| Compound | Functional | Remark | n-type SBH [eV] |
|---|---|---|---|
| Au5Sn on F-terminated diamond(001) | ML-r2SCAN with HSE06 band edges | this method failed a lab check | 1.59 |